Machine-learning estimates, not calculations

Formula; Symmetry; System; Theory; Long-range migration barrier [eV]
ZrO2; P42/nmc; Si in interstitial configuration in the +2 charge state, tetragonal; ML-r2SCAN; 1.72